InGaN2 (100) [Pmc2_1] [wurtzite (11-20)]/Si2N2O (110) [Cmc2_1] heterojunction
functional: ML-r²SCAN+rVV10 with HSE06 band edges
valence offset (film less substrate): 1.14 eV

Sr3P2O8 (0001) [R-3m]/Cs2PtC2 (10-10) [P-3m1] heterojunction
functional: ML-r²SCAN+rVV10 with HSE06 band edges
valence offset (film less substrate): -3.01 eV

CdS (11-20) [P6_3mc]/Rb2S3 (110) [Cmc2_1] heterojunction
functional: ML-r²SCAN+rVV10 with HSE06 band edges
valence offset (film less substrate): -1.13 eV

Pnma TlAgTe(101) on R-3m Sr3V2O8(0001)
functional: ML-r²SCAN+rVV10 with HSE06 band edges
valence offset (film less substrate): 2.69 eV